- CoSn₂O₃ (space group C2/c, No. 15): ML-HSE06 electronic permittivity 6.31